ML-HSE06 on a learned potential's paths predicts that Ti migration by the interstitial mechanism in Ti3Sn2O10 [P42/mnm] (charge: 2, path: the easiest) has a migration barrier of 1.66 eV.
ML-HSE06 on a learned potential's paths gives Va_Ba migration in Ba4Mn4SeS3O2F4 [P-1, #2] (ion charge: 2, path: the easiest) a migration barrier of 1.32 eV.
ML-HSE06 on a learned potential's paths predicts that Va_Ba migration in BaBO3 [Pnma, #62] (ion charge: 2, path: the easiest) has a migration barrier of 1.09 eV.
ML-HSE06 on a learned potential's paths predicts that O migration by the vacancy mechanism in GaSbO4 [Pm] (charge: -2, path: the easiest) has a migration barrier of 1.31 eV.
ML-HSE06 on a learned potential's paths gives interstitial Al (Al_i) diffusion in ordered In0.5Al0.5P [I-42d, #122] (ion charge: 3, path: the easiest) a migration barrier of 1.57 eV.
ML-HSE06 on a learned potential's paths gives O migration by the vacancy mechanism in CuHPO3·2H2O [P212121] (charge: -2, path: the easiest) a migration barrier of 0.73 eV.
ML-r²SCAN on a learned potential's paths gives Na migration by the vacancy mechanism in KNaCuP [P21/m] (charge: 2, path: the easiest) a migration barrier of 0.44 eV.
ML-r²SCAN on a learned potential's paths predicts that N migration by the vacancy mechanism in Ba18Nb6Ga15N7 [Cccm] (path: the easiest) has a migration barrier of 2.11 eV.
ML-r²SCAN on a learned potential's paths gives interstitial Ca (Ca_i) diffusion in cubic inverse perovskite Ca3SiO (ion charge: 2, path: the easiest) a migration barrier of 0.25 eV.
ML-r²SCAN on a learned potential's paths predicts that N migration by the vacancy mechanism in Zr3N2 [Immm] (path: the easiest) has a migration barrier of 2.85 eV.
ML-HSE06 on a learned potential's paths predicts that Va_O migration in strontium orthostannate (Sr2SnO4) [I4/mmm, #139] (ion charge: -2, path: the easiest) has a migration barrier of 0.46 eV.
ML-r²SCAN on a learned potential's paths predicts that Va_Co migration in MnCoSi4 [I4/m, #87] (path: the easiest) has a migration barrier of 2.59 eV.
ML-r²SCAN on a learned potential's paths gives Va_Mn migration in Pt2Mn3 [I4/mmm, #139] (path: the easiest) a migration barrier of 0.98 eV.
ML-r²SCAN+rVV10 on a learned potential's paths gives interstitial K (K_i) diffusion in K2LiGaAs2 [P1, #1] (ion charge: 3, path: the easiest) a migration barrier of 0.18 eV.
ML-r²SCAN on a learned potential's paths gives interstitial Ga (Ga_i) diffusion in Y4Ir4Ga [C2/m, #12] (path: the easiest) a migration barrier of 0.76 eV.
ML-r²SCAN on a learned potential's paths gives interstitial Ni (Ni_i) diffusion in Fe4Ni4Rh5 [I4/m, #87] (path: the easiest) a migration barrier of 0.41 eV.
ML-HSE06 on a learned potential's paths predicts that interstitial Ti (Ti_i) diffusion in Na2ScTiS4 [P2/m, #10] (ion charge: 2, path: the easiest) has a migration barrier of 0.97 eV.
ML-r²SCAN on a learned potential's paths gives interstitial Ba (Ba_i) diffusion in Ba4Hf3RuO12 [I4mm, #107] (ion charge: 2, path: the easiest) a migration barrier of 0.50 eV.
ML-r²SCAN on a learned potential's paths predicts that interstitial Cs (Cs_i) diffusion in Cs6Ni3As2P4 [P2/m, #10] (ion charge: 2, path: the easiest) has a migration barrier of 0.28 eV.
ML-r²SCAN on a learned potential's paths gives Va_Se migration in lead diselenite (PbSe2O5) [P21/c, #14] (ion charge: 1, path: the easiest) a migration barrier of 1.21 eV.
ML-r²SCAN on a learned potential's paths predicts that Va_Al migration in ordered AlAs0.5P0.5 [P-4m2, #115] (ion charge: 3, path: the easiest) has a migration barrier of 1.66 eV.
ML-HSE06 on a learned potential's paths gives Se migration by the vacancy mechanism in Si2Se3 [Pnma] (charge: -2, path: the easiest) a migration barrier of 0.92 eV.
ML-r²SCAN on a learned potential's paths gives Va_Nb migration in Nb5Sb4 [I4/m, #87] (path: the easiest) a migration barrier of 2.41 eV.
ML-r²SCAN+U on a learned potential's paths gives Va_Eu migration in Eu2CoPtO6 [P21/c, #14] (ion charge: 3, path: the easiest) a migration barrier of 2.47 eV.
ML-HSE06 on a learned potential's paths gives Va_Ba migration in BaSbO3 [R-3, #148] (ion charge: 2, path: the easiest) a migration barrier of 2.04 eV.
ML-r²SCAN on a learned potential's paths gives interstitial Al (Al_i) diffusion in ordered In0.5Al0.5Sb [P-4m2, #115] (ion charge: 3, path: the easiest) a migration barrier of 0.83 eV.
ML-r²SCAN on a learned potential's paths gives interstitial Mo (Mo_i) diffusion in HfMoCo2Si2 [Cmc21, #36] (path: the easiest) a migration barrier of 1.13 eV.
ML-r²SCAN on a learned potential's paths predicts that interstitial O (O_i) diffusion in silicon dioxide (SiO2) [P42/mnm, #136] (path: the easiest) has a migration barrier of 0.41 eV.
ML-r²SCAN on a learned potential's paths gives interstitial Te (Te_i) diffusion in Co7NiTe16 [Fm-3m, #225] (path: the easiest) a migration barrier of 0.40 eV.
ML-r²SCAN on a learned potential's paths gives Be migration by the vacancy mechanism in Be2Sn2AsP3 [C2] (charge: 2, path: the easiest) a migration barrier of 2.11 eV.
ML-r²SCAN on a learned potential's paths gives Ba migration by the vacancy mechanism in BaTiO3 [Pm-3m] (charge: 2, path: the easiest) a migration barrier of 4.64 eV.
ML-HSE06 on a learned potential's paths predicts that Va_Cl migration in Ba3Sc2O5Cl2 [I4/mmm, #139] (ion charge: 2, path: the easiest) has a migration barrier of 1.10 eV.